## PbTiO3/SrTi0.25Ge0.75O3 on Ba0.5Sr0.5TiO3(001)
an ML model of a dielectric-dependent hybrid with spin–orbit coupling results
remark: this method failed a lab check
hole barrier from PbTiO3 into SrTi0.25Ge0.75O3: 1.00 eV